A fitted model's guesses for real and hypothetical materials (not first-principles results).

- C11H11ClO3 (P2_1): ML-HSE06 ε_inf 2.7
- Hf4Li2O9 (P-3c1): ML-r2SCAN ε_elec from r2SCAN 4.0
- Al2P4O13 (C222_1): ML-r2SCAN ε_elec from r2SCAN 2.3
- RbAg3Te2 (P-1): ML-r2SCAN and r2SCAN+rVV10 ε_inf 9
- CuBrCl2 (C2/m): ML-r2SCAN ε_elec from r2SCAN 7.0
- Li4Ga3Zr7Ir8Cu3Sn6Zn4 (Cm): ML-r2SCAN ε_inf 19
- MoLi3O4 (I-42m): ML-r2SCAN ε_elec from r2SCAN 4.2
- WPdMgO6 (P-31c): ML-r2SCAN+U and HSE06 ε_inf 5.5
- Ge2PaI8 (Imm2): ML-HSE06 ε_inf 5.2
- Nb(BI4)I4 (Cmcm): ML-r2SCAN ε_elec from r2SCAN 5.2
- Tl2(C2H2O4)(C2O4) (P21/c): ML-HSE06 ε_inf 3.0
- AlGa2BaON3 (P6_3mc): ML-r2SCAN ε_elec from r2SCAN 5.0